Crystal & Theory & Remark & Effective workfunction Φ_eff [eV] \\
\hline
film of Pt₃Mo on SiO₂ & ML-DFT (r2SCAN) & a learned potential made the glass; this method failed a lab check & 4.88 \\
largely disordered Pb3Ir on amorphous Al2O3 with 4.5 O/nm² between them & ML-DFT (r2SCAN) & a learned potential made the glass; this method failed a lab check & 4.62 \\
film of Zn₃Cd on HfO₂ & ML-DFT (r2SCAN) & a learned potential made the glass; this method failed a lab check & 3.77 \\
film of Nb₃Mo on Al₂O₃ & ML-DFT (r2SCAN) & a learned potential made the glass; this method failed a lab check & 3.89 \\
film of CrSr on HfO₂ & ML-DFT (r2SCAN) & a learned potential made the glass; this method failed a lab check & 3.27 \\
film of crystalline WTaN₂ on Al₂O₃, with 2 interfacial O atoms per nm² & ML-DFT (r2SCAN) & a learned potential made the glass; this method failed a lab check & 5.43 \\
film of crystalline VWC₂ on ZrO₂ & ML-DFT (r2SCAN) & a learned potential made the glass; this method failed a lab check & 4.26 \\
film of Ga₃Mg on ZrO₂, with 4.5 interfacial O atoms per nm² & ML-DFT (r2SCAN) & a learned potential made the glass; this method failed a lab check & 3.95 \\
film of crystalline Mo₃WC₄ on HfO₂, with 4.5 interfacial O atoms per nm² & ML-DFT (r2SCAN) & a learned potential made the glass; this method failed a lab check & 4.43 \\
film of largely disordered Lu₃W on Al₂O₃, with 2 interfacial O atoms per nm² & ML-DFT (r2SCAN) & a learned potential made the glass; this method failed a lab check & 3.29 \\
film of ZrTa on SiO₂ & ML-DFT (r2SCAN) & a learned potential made the glass; this method failed a lab check & 3.69 \\
film of NiTc on ZrO₂ & ML-DFT (r2SCAN) & a learned potential made the glass; this method failed a lab check & 4.33 \\
film of CoPd on SiO₂ & ML-DFT (r2SCAN) & a learned potential made the glass; this method failed a lab check & 4.58 \\
film of largely disordered Al₃Pt on ZrO₂ & ML-DFT (r2SCAN) & a learned potential made the glass; this method failed a lab check & 3.60 \\
film of Ba₃Ta on Al₂O₃ & ML-DFT (r2SCAN) & a learned potential made the glass; this method failed a lab check & 3.26 \\
film of Sc₃Ca on ZrO₂ & ML-DFT (r2SCAN) & a learned potential made the glass; this method failed a lab check & 3.53 \\